triclinic Eu1 Sr1 Te4 Tl4 (P-1), evaluated at temperature T = 300 K | ML-r2SCAN+rVV10 | lattice thermal conductivity without isotope scattering 0.5 W m-1 K-1